Estimates, from a fitted model

For each compound: ML-estimated band gap [eV]; ML-estimated low-frequency dielectric constant
barium titanium zirconium oxide (BaTi0.6Zr0.4O3) (No. 221) is 3.2, 135
Ca4Mn2TaNO9 is 2.4, 16.8
Na2Cd(SiSe3)2 (No. 9) is 2.7, 8.9
In4Y6Ge3S21 is 2.6, 13.1
AlAs0.48P0.52 is 2.2, 10.1
Tl6TeAs2O10 is 2.9, 17.1
barium yttrium aluminum telluride (Ba2YAlTe5) is 1.5, 14.9
K6Zn10Ga4Sn2Se23 is 2.2, 9.5
Cu1.92Ag0.08ZnSnS4 is 1.5, 10.7
erbium aluminum iron oxide (ErAl0.01Fe0.99O3) is 2.1, 26.9
LiSb3SnSe6 is 0.9, 70
silver gallium oxide (AgGa5O8) is 3.6, 10.5
KTbZn10Te9Se3 is 1.7, 10.9
Li0.66ZnCu1.34SnS4 is 1.7, 9.7
niobium oxide (NbO4) is 2.9, 10.9
silver chromium lutetium oxide (AgCr0.97Lu0.03O2) is 2.7, 10.4
Ba3Y2(PS4)4 is 3.4, 10.1
potassium holmium silver sulfide (K6HoAg13S11) is 1.6, 12.2
aluminum gallium arsenide (Al0.53Ga0.47As) is 2.1, 11.5
Na2Mg4Zn3Ge2O12 is 4.4, 7.9
K2In3AgS6 is 2.3, 10.3
CsTa3S2O12 is 3.9, 28.8
lead bromide (PbBr4) is 2.1, 9.2
CuIr0.94W0.06SO is 1.0, 14.3